{"compound": "Nb6GaSn", "space_group": "Pm-3, no. 200", "method": "ML-r²SCAN", "remark": "probably metallic, and in good metals electrons carry most of the heat", "minimum lattice contribution to the thermal conductivity [W/m-K]": 0.782}
{"compound": "Ag4Ir4Sn", "space_group": "I4/mmm", "method": "ML-r²SCAN", "remark": "probably metallic, and in good metals electrons carry most of the heat", "minimum lattice contribution to the thermal conductivity [W/m-K]": 0.707}
{"compound": "YMgPt", "space_group": "P-62m, no. 189", "method": "ML-r²SCAN", "remark": "probably metallic, and in good metals electrons carry most of the heat", "minimum lattice contribution to the thermal conductivity [W/m-K]": 0.537}
{"compound": "Y42Sc6Ge8As19", "space_group": "P-62m, no. 189", "method": "ML-r²SCAN", "remark": "probably metallic, and in good metals electrons carry most of the heat", "minimum lattice contribution to the thermal conductivity [W/m-K]": 0.734}
{"compound": "Ti2V18Mo6Rh", "space_group": "Cc, no. 9", "method": "ML-r²SCAN", "remark": "probably metallic, and in good metals electrons carry most of the heat", "minimum lattice contribution to the thermal conductivity [W/m-K]": 1.16}
{"compound": "Fe2Sb3Cr", "space_group": "Pm", "method": "ML-r²SCAN", "remark": "probably metallic, and in good metals electrons carry most of the heat", "minimum lattice contribution to the thermal conductivity [W/m-K]": 0.680}
{"compound": "Ca3Zn4Ga3Cu8", "space_group": "Cmmm, no. 65", "method": "ML-r²SCAN", "remark": "probably metallic, and in good metals electrons carry most of the heat", "minimum lattice contribution to the thermal conductivity [W/m-K]": 0.821}
{"compound": "MgAl12Zn9Ga6Ir3", "space_group": "P-42m, no. 111", "method": "ML-r²SCAN", "remark": "probably metallic, and in good metals electrons carry most of the heat", "minimum lattice contribution to the thermal conductivity [W/m-K]": 0.94}
{"compound": "SrSc2F8", "space_group": "C2/m, no. 12", "method": "ML-r²SCAN", "minimum lattice contribution to the thermal conductivity [W/m-K]": 1.34}
{"compound": "ZnAgAu2", "space_group": "P4/mmm, no. 123", "method": "ML-r²SCAN", "remark": "probably metallic, and in good metals electrons carry most of the heat", "minimum lattice contribution to the thermal conductivity [W/m-K]": 0.508}
{"compound": "Ba2InGaO5", "space_group": "P2/c, no. 13", "method": "ML-r²SCAN", "minimum lattice contribution to the thermal conductivity [W/m-K]": 0.90}
{"compound": "Ca12Mg6CoRh3", "space_group": "R-3m, no. 166", "method": "ML-r²SCAN", "remark": "probably metallic, and in good metals electrons carry most of the heat", "minimum lattice contribution to the thermal conductivity [W/m-K]": 0.536}
{"compound": "Ba3DyNbFe3O13", "space_group": "P3m1", "method": "ML-r2SCAN+U", "minimum lattice contribution to the thermal conductivity [W/m-K]": 1.40}
{"compound": "TiNi6Ca", "space_group": "P4/mmm, no. 123", "method": "ML-r²SCAN", "remark": "probably metallic, and in good metals electrons carry most of the heat", "minimum lattice contribution to the thermal conductivity [W/m-K]": 1.22}
{"compound": "PaMg2Au9", "space_group": "R-3m, no. 166", "method": "ML-r²SCAN", "remark": "probably metallic, and in good metals electrons carry most of the heat", "minimum lattice contribution to the thermal conductivity [W/m-K]": 0.449}
{"compound": "Ba2DyAl4Pd", "space_group": "P-62m", "method": "ML-r²SCAN", "remark": "probably metallic, and in good metals electrons carry most of the heat", "minimum lattice contribution to the thermal conductivity [W/m-K]": 0.507}
{"compound": "Rh2VIn", "space_group": "P4/mmm, no. 123", "method": "ML-r²SCAN", "remark": "probably metallic, and in good metals electrons carry most of the heat", "minimum lattice contribution to the thermal conductivity [W/m-K]": 1.01}
{"compound": "YHfCu2Mg2", "space_group": "P-6m2, no. 187", "method": "ML-r²SCAN", "remark": "probably metallic, and in good metals electrons carry most of the heat", "minimum lattice contribution to the thermal conductivity [W/m-K]": 0.701}
{"compound": "Ca4BiO5", "space_group": "I4/m", "method": "ML-r²SCAN", "remark": "probably metallic, and in good metals electrons carry most of the heat", "minimum lattice contribution to the thermal conductivity [W/m-K]": 1.17}
{"compound": "CrCoIr6", "space_group": "Amm2, no. 38", "method": "ML-r²SCAN", "remark": "probably metallic, and in good metals electrons carry most of the heat", "minimum lattice contribution to the thermal conductivity [W/m-K]": 1.10}
{"compound": "YRhIn", "space_group": "P-62m", "method": "ML-r²SCAN", "remark": "probably metallic, and in good metals electrons carry most of the heat", "minimum lattice contribution to the thermal conductivity [W/m-K]": 0.598}
{"compound": "La2Al3Si", "space_group": "Pmm2, no. 25", "method": "ML-r²SCAN", "remark": "probably metallic, and in good metals electrons carry most of the heat", "minimum lattice contribution to the thermal conductivity [W/m-K]": 0.86}
{"compound": "Ag2SbAsSe4", "space_group": "Imma, no. 74", "method": "ML-r²SCAN", "remark": "probably metallic, and in good metals electrons carry most of the heat", "minimum lattice contribution to the thermal conductivity [W/m-K]": 0.538}
{"compound": "Sc6Bi2Te3Se9", "space_group": "P-31c, no. 163", "method": "ML-r2SCAN+rVV10", "minimum lattice contribution to the thermal conductivity [W/m-K]": 0.494}
{"compound": "Y2CoNi2B6", "space_group": "Cmmm, no. 65", "method": "ML-r²SCAN", "remark": "probably metallic, and in good metals electrons carry most of the heat", "minimum lattice contribution to the thermal conductivity [W/m-K]": 2.11}
{"compound": "Mg14AlGaBi3", "space_group": "Pmm2, no. 25", "method": "ML-r²SCAN", "remark": "probably metallic, and in good metals electrons carry most of the heat", "minimum lattice contribution to the thermal conductivity [W/m-K]": 0.564}
{"compound": "Rh2RuIn", "space_group": "P4/mmm, no. 123", "method": "ML-r²SCAN", "remark": "probably metallic, and in good metals electrons carry most of the heat", "minimum lattice contribution to the thermal conductivity [W/m-K]": 1.03}
{"compound": "MoInHg6", "space_group": "P4/mmm", "method": "ML-r²SCAN", "remark": "probably metallic, and in good metals electrons carry most of the heat", "minimum lattice contribution to the thermal conductivity [W/m-K]": 0.315}
{"compound": "Co3Pd9Si", "space_group": "P63/mmc, no. 194", "method": "ML-r²SCAN", "remark": "probably metallic, and in good metals electrons carry most of the heat", "minimum lattice contribution to the thermal conductivity [W/m-K]": 0.88}
{"compound": "Sc3Au2Zn4", "space_group": "C2/m", "method": "ML-r²SCAN", "remark": "probably metallic, and in good metals electrons carry most of the heat", "minimum lattice contribution to the thermal conductivity [W/m-K]": 0.758}
{"compound": "CaCoTiSi2", "space_group": "I-4m2", "method": "ML-r²SCAN", "remark": "probably metallic, and in good metals electrons carry most of the heat", "minimum lattice contribution to the thermal conductivity [W/m-K]": 1.20}
{"compound": "La2FeZn3Sn2", "space_group": "P3m1, no. 156", "method": "ML-r²SCAN", "remark": "probably metallic, and in good metals electrons carry most of the heat", "minimum lattice contribution to the thermal conductivity [W/m-K]": 0.583}